Estimates for ideal, clean interfaces

ML-estimated r²SCAN+rVV10 predicts that the PdTe(10-10)/Sr₂SnS₄(100) interface (remark: this method failed a lab check: work of separation) has a work of interfacial separation of 0.36 J m⁻².

ML-estimated r²SCAN+rVV10 gives the ZrIr₃(110)/HfRu(110) interface a work of interfacial separation of 5.16 J m⁻².

ML-estimated r²SCAN+rVV10 predicts that the Ti₂GaN(10-10)/CuTe(001) interface has a work of interfacial separation of 0.78 J m⁻².

ML-estimated r²SCAN+rVV10 gives C2/m TaTe2(20-1) on Pm-3m Fe4N(111) a work of interfacial separation of 1.69 J m⁻².

ML-estimated r²SCAN+rVV10 predicts that the tungsten carbide-type TaN(10−10)–K(110) interface (remark: this method has passed no lab check, and failed one on pairs that react) has a work of separation (WoS) of 1.19 J m⁻².

ML-estimated r²SCAN+rVV10 predicts that Im-3m W(100) on Pnma PtGe(001) has a work of interfacial separation of 4.3 J m⁻².

ML-estimated r²SCAN+rVV10 predicts that the CuBS₂(110)/GeS(100) interface has a work of interfacial separation of 0.38 J m⁻².

ML-estimated r²SCAN+rVV10 gives the Ca(100)/body-centered cubic W(111) interface a work of interfacial separation of 2.51 J m⁻².

ML-estimated r²SCAN+rVV10 predicts that the LaRh(010)/Y₃Ge₅(011) interface has a work of interfacial separation of 2.23 J m⁻².

ML-estimated r²SCAN+rVV10 gives I-42d CdSnP2(101) on F-43m CuI(110) a work of interfacial separation of 0.6 J m⁻².

ML-estimated r²SCAN+rVV10 gives the Ag₃Sn(001)/Y₃Ge₅(010) interface a work of interfacial separation of 1.41 J m⁻².

ML-estimated r²SCAN+rVV10 predicts that the Pt₂Si₃(0001)/Pb(100) interface has a work of interfacial separation of 1.56 J m⁻².

ML-estimated r²SCAN+rVV10 gives P-4m2 InGaSb2(100) [zincblende (110)] on R-3m AgInO2(01-12) a work of interfacial separation of 0.67 J m⁻².

ML-estimated r²SCAN+rVV10 gives the Pd₃Sn(111)/SrZn₂P₂(0001) interface (remark: this method failed a lab check: work of separation) a work of interfacial separation of 1.45 J m⁻².

ML-estimated r²SCAN+rVV10 gives the Cr₃C₂(001)/CoF₂(100) interface (remark: this method failed a lab check: work of separation) a work of interfacial separation of 1.73 J m⁻².

ML-estimated r²SCAN+rVV10 gives the Zr(0001)/MoSe₂(0001) interface (remark: this method failed a lab check: work of separation) a work of interfacial separation of 2.28 J m⁻².

ML-estimated r²SCAN+rVV10 gives the LuMg(110)/Rh₂O₃(100) interface (remark: this method failed a lab check: work of separation) a work of interfacial separation of 4.95 J m⁻².

ML-estimated r²SCAN+rVV10 predicts that the Co₂B(110)/hexagonal YSi₂(10-10) interface has a work of interfacial separation of 4.46 J m⁻².

ML-estimated r²SCAN+rVV10 predicts that the Ti(0001)/Sc₂O₂S(0001) interface (remark: this method failed a lab check: work of separation) has a work of interfacial separation of 2.3 J m⁻².

ML-estimated r²SCAN+rVV10 gives P42/mnm GeO2(110) on Pm-3m KTaO3(110) a work of interfacial separation of 0.61 J m⁻².

ML-estimated r²SCAN+rVV10 predicts that the SrHCl(001)/SrCaSi(001) interface has a work of interfacial separation of 0.42 J m⁻².

ML-estimated r²SCAN+rVV10 gives the MnPt(001)/SrMg(100) interface a work of interfacial separation of 2.96 J m⁻².

ML-estimated r²SCAN+rVV10 gives the GdSb(100)/Cu₂HgGeS₄(001) interface (remark: this method failed a lab check: work of separation) a work of interfacial separation of 1.02 J m⁻².

ML-estimated r²SCAN+rVV10 gives the Ca-terminated CaSnO₃(010)–Li(110) interface (remark: this method failed a lab check: a work of adhesion's change between two substrates) a work of separation (WoS) of 1.13 J m⁻².